Sr$_{5}$As$_{3}$S$_{12}$F in P6$_{3}$/m, hexagonal by ML-r2SCAN meta-GGA => highest long-wavelength LO phonon frequency ω$_{LO}$ 457 1/cm
BaSr2Ca6As6 in C2/c by ML-r2SCAN+rVV10 => highest long-wavelength LO phonon frequency ω$_{LO}$ 253 1/cm
MgSiTeO6 in P-31c by ML-r2SCAN meta-GGA => highest long-wavelength LO phonon frequency ω$_{LO}$ 839 1/cm
NiZnCa$_{2}$O$_{4}$ in Cmcm, orthorhombic by ML-r2SCAN+U => highest long-wavelength LO phonon frequency ω$_{LO}$ 641 1/cm
ZnBa$_{4}$Cs$_{2}$Se$_{2}$O$_{12}$ in P1, triclinic by ML-r2SCAN meta-GGA => highest long-wavelength LO phonon frequency ω$_{LO}$ 765 1/cm
Sn₂MnY₆S₁₄ in P2₁2₁2₁ by ML-r2SCAN meta-GGA => highest long-wavelength LO phonon frequency ω$_{LO}$ 384 1/cm
Ge$_{2}$ON$_{2}$ in Cc, monoclinic by ML-r2SCAN meta-GGA => highest long-wavelength LO phonon frequency ω$_{LO}$ 998 1/cm
SnRb$_{2}$Br$_{4}$ in I4/mmm, tetragonal by ML-r2SCAN+U+rVV10 => highest long-wavelength LO phonon frequency ω$_{LO}$ 178 1/cm
Na$_{10}$Ge$_{2}$C$_{3}$O$_{15}$ in P2$_{1}$/c, monoclinic by ML-r2SCAN meta-GGA => highest long-wavelength LO phonon frequency ω$_{LO}$ 1520 1/cm
Y$_{2}$CaSe$_{4}$ in Imma, orthorhombic by ML-r2SCAN+rVV10 => highest long-wavelength LO phonon frequency ω$_{LO}$ 266 1/cm
ordered Mg$_{0.75}$Cd$_{0.25}$Te in R3m, rhombohedral by ML-r2SCAN+rVV10 => highest long-wavelength LO phonon frequency ω$_{LO}$ 294 1/cm
VTa$_{2}$Sr$_{3}$O$_{9}$ in P$\bar{3}$m1, trigonal by ML-r2SCAN+U => highest long-wavelength LO phonon frequency ω$_{LO}$ 837 1/cm